Values estimated by a neural network for known or invented materials.

formula & space group & method & ωLO,max at Γ [cm⁻¹] \\
\hline
Ba6Ca7TeP8 & Pna21 & ML-r2SCAN+rVV10 & 316 \\
BaNaSeF & Cmme & ML-DFT (r2SCAN) & 328 \\